Ti3TaRh2 (space group P4/mmm, no. 123) was studied in ML-DFT (r2SCAN), where its bulk modulus equals 185 GPa. Within ML-r2SCAN+rVV10, amorphous Te79Pb21 oxide (remark: a learned potential made the glass) is found to have an elastic modulus (E) of 37.0 GPa. A neutral Ir vacancy in Lu2IrIn (space group P4/mmm) (Ir-rich) was studied in ML-r2SCAN+rVV10, where its ΔEf equals 2.33 eV. TiPt9In2 (space group P4/mmm, no. 123) was studied in ML-DFT (r2SCAN), where its rigidity modulus equals 82 GPa.